Surrogate-model predictions

4H-SiC, Al_Si-Pd_C complex; surrogate HSE06 (remark: shallow levels aren't counted); (+2/+1) level measured from the valence band maximum: 0.34 eV
InGaZnO4 (space group P2/m), Li on Zn's site next to Zr on Ga's site, an ordered alloy; estimated HSE06 (remark: shallow levels aren't counted); energy of the +1/0 transition above the valence band top: 0.22 eV
alpha-Al2O3 (space group R-3c), H atom at an interstitial site beside Y replacing an Al atom; surrogate HSE06 (remark: shallow levels aren't counted); +1/-1 charge-state transition energy above the VBM: 5.42 eV
polar orthorhombic HfO2 (space group Pca21), nearest-neighbour configuration of the Li_Hf substitutional defect and the Hf vacancy; estimated HSE06 (remark: shallow levels aren't counted); transition level above valence band (0/-1): 1.12 eV
zinc-blende SiGe, Se on Si's site next to interstitial H, an ordered alloy; surrogate HSE06 (remark: shallow levels aren't counted); (0/-1) level measured from the valence band maximum: 1.05 eV
diamond cubic Si (space group Fd-3m, cubic), substitutional Sn paired with vanadium in an interstitial position; surrogate HSE06 (remark: shallow levels aren't counted); transition level above valence band (+2/+1): 0.4 eV
hexagonal La2O3 (space group P-3m1), sulfur on the oxygen site paired with a Si_La substitution; estimated HSE06 (remark: shallow levels aren't counted); transition level for +7/+5 relative to the VBM: 1.02 eV
β-Ga2O3 (space group C2/m), first-neighbour pair formed by Li at an interstitial site and Mo occupying one Ga site; surrogate HSE06 (remark: shallow levels aren't counted); position of the +2/+1 level above the VBM: 2.72 eV
bromellite (BeO), Ca_Be-Cu_Be pair; ML-HSE06 (remark: shallow levels aren't counted); transition level above valence band (+2/+1): 0.02 eV
zinc-blende GaAs, N_i-O_i pair; ML-HSE06 (remark: shallow levels aren't counted); transition level above valence band (0/-1): 0.72 eV
2H-MoS2 (space group P63/mmc), Ge replacing a Mo atom paired with Sb substituting for Mo; ML-HSE06 (remark: shallow levels aren't counted); ε(-2/-3) referenced to the valence band edge: 1.21 eV
2H-WSe2, fluorine atom occupying a selenium site paired with indium replacing a tungsten atom; ML-estimated HSE06 (remark: shallow levels aren't counted); thermodynamic charge transition level (0/-1) from the valence band: 0.12 eV
BN (space group F-43m), nearest-neighbor pair of an extra, interstitial Co atom and Be in place of one B atom; ML-predicted HSE06 (remark: shallow levels aren't counted); ε(+1/0) − E_V: 2.67 eV
rhombohedral LaAlO3, Ag on the Al sublattice with the Ca_Al substitutional defect as its nearest neighbour; ML-estimated HSE06 (remark: shallow levels aren't counted); transition level above valence band (-2/-3): 1.68 eV
orthorhombic Si2N2O, first-neighbour pair formed by Ta occupying one Si site and the Si monovacancy; ML-HSE06 (remark: shallow levels aren't counted); -2/-3 level, VBM-referenced: 4.23 eV
HfZrO4 (space group Pc), Ba_Zr-W_Hf pair, an ordered alloy; estimated HSE06 (remark: shallow levels aren't counted); location of ε(0/-1) above the valence band edge: 3.47 eV
wurtzite AlN, O substituting for N immediately neighbouring the B_Al substitutional defect; ML-estimated HSE06 (remark: shallow levels aren't counted); ε(+1/-1) − E_V: 5.05 eV
rutile GeO2, S substituting for O next to an extra, interstitial Ni atom; estimated HSE06 (remark: shallow levels aren't counted); transition level for +4/+2 relative to the VBM: 0.28 eV
C (space group Fd-3m), 1NN complex of one N atom in an interstitial position with the C monovacancy; ML-predicted HSE06 (remark: shallow levels aren't counted); thermodynamic +2/+1 level above the valence band: 0.23 eV
hexagonal GaN, complex of a P_N substitution and a nickel interstitial; estimated HSE06 (remark: shallow levels aren't counted); ε(+2/+1) referenced to the valence band edge: 0.92 eV
rutile (TiO2), single B atom replacing Ti with a single Te atom replacing O as its nearest neighbour; ML-predicted HSE06 (remark: shallow levels aren't counted); transition level for +6/+5 relative to the VBM: 0.31 eV
zinc-blende CdTe, complex of a single Sc atom replacing Cd and the H_i defect at nearest-neighbour separation; ML-predicted HSE06 (remark: shallow levels aren't counted); +2/0 ionization level above the VBM: 0.9 eV
monoclinic ZrO2, 1NN complex of H at an interstitial site with Ag at a site normally held by Zr; ML-HSE06 (remark: shallow levels aren't counted); ε(+2/+1) referenced to the valence band edge: 0.19 eV
fluorite CeO2, Sr_Ce substitution next to an extra, interstitial Mn atom; ML-predicted HSE06 (remark: shallow levels aren't counted); +1/0 level relative to the VBM: 2.22 eV